KLi2Bi (Pmmn) | ML-r2SCAN+rVV10 | predicted VBM–CBM gap: 0.8 eV
1L-SnS/VTe$_2$ | ML-r2SCAN+rVV10 with HSE06 band edges (remark: this method failed a lab check) | Φ$_{Bn}$: 1.6 eV
a-InSb (atomic ratio In:Sb = 70:30) | ML-r2SCAN with HSE06's shift (remark: a learned potential made the glass; this method failed a lab check) | predicted Tauc band gap: 0.5 eV
LaC$_2$ deposited on AlAs(001) | ML-r²SCAN | interface energy: -0.2 J/m²
SnSi$_3$O$_8$ (011) surface (Immm) | an ML model of the study of adsorption in HSE06 (starting from r2SCAN's structures) | CO adsorption energy (HSE06): -0.6 eV
melt-quenched amorphous ZnInMgSnO$_x$ (Zn:In:Mg:Sn = 38:25:19:18) | ML-r2SCAN+rVV10 (remark: a learned potential made the glass) | formation energy per atom: -1.9 eV/atom
Ca$_5$ZnO$_6$ (C2/m), La$_{\mathrm{Zn}}$ defect | ML-HSE06 (remark: further charges may be stable) | (+/0) donor level above the valence band: 4.8 eV
Li$_8$Ga$_8$SnGe$_7$P$_{16}$ (Imm2) | ML-HSE06 | predicted VBM–CBM gap: 1.1 eV
ZnTe (P63mc), F on Te's site, in the growth that favours it most | ML-r2SCAN+rVV10 with HSE06 band edges (remark: further charges may be stable) | formation energy (E$_F$ = E$_g$/2): 2.0 eV
Pt$_3$Sn(111)/corundum-type Al$_2$O$_3$(11$\bar{2}$0) stack | ML-r2SCAN+rVV10 (remark: this method failed a lab check) | work of separation (WoS): 1.1 J/m²
interface of Ba$_x$Pb$_{1-x}$SnO$_3$ (x = 0.5) with K$_x$Na$_{1-x}$NbO$_3$ (x = 0.5) on a (001) GdScO$_3$ substrate | an ML model of a dielectric-dependent hybrid with spin–orbit coupling (remark: this method failed a lab check) | valence band offset of Ba$_{0.5}$Pb$_{0.5}$SnO$_3$ with respect to K$_{0.5}$Na$_{0.5}$NbO$_3$: 0.1 eV
Rh$_2$Si deposited on CdS(000$\bar{1}$) | ML-r²SCAN | interface energy: 1.2 J/m²
RbP$_{15}$ (P$\bar{1}$), V$_{\mathrm{P}}$ defect | ML-r2SCAN with HSE06 band edges (remark: further charges may be stable) | (+/0) donor level above the valence band: 0.5 eV
Na$_3$Y$_3$PaSe$_4$S$_4$ (Cc) | ML-r2SCAN+D4 | heat of formation: -2.0 eV/atom
Be$_3$SiSe$_5$ (C222$_1$) | ML-r²SCAN | electronic part of the relative permittivity at the r²SCAN level: 5.9
La$_3$Ir$_2$ (P4$_1$32) | ML-r²SCAN | room-temperature resistivity: 241 μΩ-cm
monolayer MoS2 on VN(100) | ML-r2SCAN+rVV10 | rigid work of separation: 0.7 J/m²
1L-PdS$_2$/Zn(10$\bar{1}$0) | ML-r2SCAN+rVV10 with HSE06 band edges (remark: this method failed a lab check) | Φ$_{Bn}$: 0.5 eV
LaGa$_3$O$_6$ (R3) | ML-PBE0 | high-frequency relative permittivity: 4.0
Pt, Sb as a dilute alloying solute | ML-r²SCAN | heat of solution ΔH$_{sol}$ from the pure element: -0.6 eV
interface of PbTiO$_3$ with Ba$_x$Sr$_{1-x}$TiO$_3$ (x = 0.5) on a (001) GdScO$_3$ substrate | an ML model of a dielectric-dependent hybrid with spin–orbit coupling (remark: this method failed a lab check) | valence band offset of PbTiO$_3$ with respect to Ba$_{0.5}$Sr$_{0.5}$TiO$_3$: 0.8 eV
interface of In$_x$Al$_{1-x}$As (x = 0.5625) with In$_{0.4375}$Al$_{0.125}$Ga$_{0.4375}$As on a (110) InP substrate | ML-HSE06 with spin–orbit coupling (remark: this method failed a lab check) | conduction band offset of In$_{0.4375}$Al$_{0.125}$Ga$_{0.4375}$As with respect to In$_{0.5625}$Al$_{0.4375}$As: -0.3 eV
Fe$_7$Ga$_3$H$_2$ (010) surface (Cmmm) | ML-r²SCAN | work function Φ: 4.3 eV
melt-quenched amorphous Si–Se (21 at.% Si and 79 at.% Se) | ML-r2SCAN+D3 (remark: a learned potential made the glass) | predicted E$_g$ excluding tail states: 2.0 eV
orthorhombic ZrGe$_2$(010) on top of α-SrTa$_2$O$_6$(001), coincidence cell 4 | ML-r2SCAN+rVV10 (remark: this method failed a lab check) | work of interfacial separation: 1.4 J/m²
amorphous SiO$_2$/HfO$_2$ interface with 3.6×10¹⁴ cations per cm² (50% Ce, 50% Cs) added as an oxide layer | ML-r²SCAN (remark: a learned potential made the glass; this method failed a lab check; the HfO2 is largely crystalline) | gate threshold voltage shift: -1.01 V
ZrMnTe$_4$ (Pbam) | ML-vdW-DF3-opt2 | predicted VBM–CBM gap: 0.0 eV
NdTh$_2$Pd$_2$Si$_4$ (C2/m) | ML-r²SCAN | K$_0$: 116 GPa
interface of In$_x$Ga$_{1-x}$As (x = 0.125) with Al$_x$Ga$_{1-x}$As (x = 0.25) on a (110) GaAs$_{0.8125}$Sb$_{0.1875}$ substrate | ML-HSE06 with spin–orbit coupling (remark: this method failed a lab check) | conduction band offset of Al$_{0.25}$Ga$_{0.75}$As with respect to In$_{0.125}$Ga$_{0.875}$As: 0.3 eV
NaSbZr$_2$S$_6$ (P2$_1$) | ML-r2SCAN+rVV10 | shear modulus μ: 20 GPa
1L-SnO/CoSi$_2$(110) | ML-r2SCAN+rVV10 with HSE06 band edges (remark: this method failed a lab check) | Φ$_{Bn}$: 1.6 eV
Rh3Ir7 (P4/mmm), (103) surface | ML-r²SCAN | surface energy σ: 2.7 J/m²